Machine-learning estimates, not calculations

ML-r2SCAN+rVV10 gives ZrSi2 (010) (Cmcm) with an Y2C3 (100) (I-43d) overlayer a work of separation of 2.6 J/m².

ML-r2SCAN+rVV10 gives RbCl (100) (Fm-3m) with a MgAl2Se4 (0001) (R-3m) overlayer a work of separation of 0.2 J/m².

ML-r2SCAN+rVV10 gives P63/mmc AuSn(10-10) on P-1 Ca2V2O7(100) (remark: this method failed a lab check: work of separation) a work of separation of 0.6 J/m².

ML-r2SCAN+rVV10 predicts that Pm-3m KMgF3(100) on P42/mnm ZnF2(101) has a work of separation of 0.6 J/m².

ML-r2SCAN+rVV10 predicts that Fm-3m NdSe(100) on Pm-3m BaSnO3(100) (remark: this method failed a lab check: work of separation) has a work of separation of 2.8 J/m².

ML-r2SCAN+rVV10 predicts that PdP2O6 (010) (Pmna) with a LaAsTe (101) (Pnma) overlayer has a work of separation of 1 J/m².

ML-r2SCAN+rVV10 predicts that YNbO4 (010) (C2/c) with a VNi3 (101) (I4/mmm) overlayer (remark: this method failed a lab check: work of separation) has a work of separation of 1.8 J/m².

ML-r2SCAN+rVV10 predicts that RbErO2 (0001) (R-3m) with a Bi4Se3 (0001) (R-3m) overlayer (remark: this method failed a lab check: work of separation) has a work of separation of 0.3 J/m².

ML-r2SCAN+rVV10 predicts that Cmc21 Rb2S3(010) on Fm-3m PbTe(100) has a work of separation of 0.4 J/m².

ML-r2SCAN+rVV10 predicts that Mo3Ge (111) (Pm-3n) with a Mg (10-10) (P63/mmc) overlayer has a work of separation of 2.6 J/m².

ML-r2SCAN+rVV10 gives MoO2 (001) (P42/mnm) with a NbN (100) (Fm-3m) overlayer a work of separation of 2.1 J/m².

ML-r2SCAN+rVV10 gives Si2N2O (100) (Cmc21) with a LuIr2 (110) (Fd-3m) overlayer (remark: this method failed a lab check: work of separation) a work of separation of 3.3 J/m².

ML-r2SCAN+rVV10 predicts that MgCu2 (110) (Fd-3m) with a ZrC (100) (Fm-3m) overlayer has a work of separation of 2.7 J/m².

ML-r2SCAN+rVV10 gives P4/mmm PdHg(111) on Pa-3 MgSe2(110) (remark: this method failed a lab check: work of separation) a work of separation of 1.4 J/m².

ML-r2SCAN+rVV10 gives P63/mmc K3As(0001) on R-3m Ba3As2O8(0001) a work of separation of 1 J/m².

ML-r2SCAN+rVV10 predicts that P-3m1 ZrTe2(0001) on Pnma PdGe(111) has a work of separation of 1 J/m².

ML-r2SCAN+rVV10 gives CaF2 (110) (Fm-3m) with a Zn2PN3 (100) (Cmc21) overlayer a work of separation of 0.8 J/m².

ML-r2SCAN+rVV10 gives SiO2 (10-10) (P3221) with a Ta2C (0001) (P-3m1) overlayer (remark: this method failed a lab check: work of separation) a work of separation of 3.5 J/m².

ML-r2SCAN+rVV10 predicts that Sr3SiO (010) (Pnma) with a TaO2 (110) (P42/mnm) overlayer (remark: this method failed a lab check: work of separation) has a work of separation of 2.1 J/m².

ML-r2SCAN+rVV10 predicts that RuTe2 (100) (Pa-3) with a BaO (100) (Fm-3m) overlayer has a work of separation of 0.4 J/m².

ML-r2SCAN+rVV10 gives Pnma NiGe(001) on Cmcm Pd3Te2(010) a work of separation of 2 J/m².

ML-r2SCAN+rVV10 gives MoO3 (100) (Pnma) with a CdSe (11-20) (P63mc) overlayer a work of separation of 0.2 J/m².

ML-r2SCAN+rVV10 gives ScPt3 (110) (Pm-3m) with a V (100) (Im-3m) overlayer a work of separation of 5.4 J/m².

ML-r2SCAN+rVV10 gives Ta2N (0001) (P-31m) with an InTe (100) (Fm-3m) overlayer a work of separation of 2.7 J/m².